Formula, Space group, System, Theory, Remark, Transition level ε(+/0) measured from the VBM [eV]
MgZn7O8, Cm, Cu on Mg's site, ML-HSE06, further charges may be stable, 0.43
Ba2Mg(BO3)2, R-3m, La_Ba, ML-r²SCAN with HSE06 band edges, further charges may be stable, 5.32
In6MoO12, R-3, O_i, ML-r²SCAN with HSE06 band edges, further charges may be stable, 1.45
mercury sulfide (HgS), P3221, Tm_Hg, ML-r²SCAN+rVV10 with HSE06 band edges, further charges may be stable; 4f levels left out, 2.02
Y2Ti2O5Se2, I4/mmm, Ti_Y, ML-HSE06, further charges may be stable, 1.02
BaZrN2, P4/nmm, Va_N, ML-DD-RSH-CAM, further charges may be stable, 2.36
Li5InSe4, P21/m, Li_In, ML-DD-RSH-CAM, further charges may be stable, 0.83
MgZn4TeSe3S, Imm2, Al on Zn's site, ML-HSE06, further charges may be stable, 2.25
SrCuAs, P63/mmc, As vacancy, ML-HSE06, further charges may be stable, 0.49
baghdadite (Ca3ZrSi2O9), -, Cl_O, ML-r²SCAN with HSE06 band edges, further charges may be stable, 5.19
polonium dioxide (PoO2), Fm-3m, Cl_O, ML-r²SCAN with HSE06 band edges, further charges may be stable, 2.59
GeSi3, P-4m2, N_Ge, ML-r²SCAN with HSE06 band edges, further charges may be stable, 0.26
Ba4Sb6O19, I23, Cl on O's site, ML-r²SCAN with HSE06 band edges, further charges may be stable, 2.70
AlBiCu2O2Se2, P4mm, H_i, ML-r²SCAN with HSE06 band edges, further charges may be stable, 0.92
Ga7AlSb8, F-43m, H_i, ML-r²SCAN with HSE06 band edges, further charges may be stable, 0.42
KYSeS, R3m, Zr_Y, ML-HSE06, further charges may be stable, 2.35
cubic perovskite praseodymium aluminate, -, Cl_O, ML-HSE06, further charges may be stable; 4f levels left out, 4.89
lithium cyanamide (Li2CN2), I4/mmm, Va_N, ML-r²SCAN with HSE06 band edges, further charges may be stable, 3.81
calcium magnesium tungstate (Ca2MgWO6), I4/m, Va_O, ML-HSE06, further charges may be stable, 4.17
BAl2Sb3, Cc, Sb_Al, ML-HSE06, further charges may be stable, 0.88
AgMg2GaS4, I-42m, Ca_Ag, ML-r²SCAN with HSE06 band edges, further charges may be stable, 3.22
Ti2TaO6, P42nm, Va_O, ML-DD-RSH-CAM, further charges may be stable, 1.92
TiPtGe, F-43m, Sb_Ge, ML-HSE06, further charges may be stable, 1.54
Mg3Al4Zn3Se6S6, P21/c, P_S, ML-HSE06, further charges may be stable, 0.63